Estimated by a model fitted to DFT

When the As interstitial in charge state +2 in 4H-SiC is calculated with estimated r2SCAN, the migration enthalpy is 2.14 eV.